Surrogate-model predictions

| Compound | Method | Remark | Interface separation energy [J/m²] |
|---|---|---|---|
| SrTl (110)/CuAlS$_2$ (101) | ML-estimated r2SCAN+rVV10 | this method failed a lab check: work of separation | 1.25 |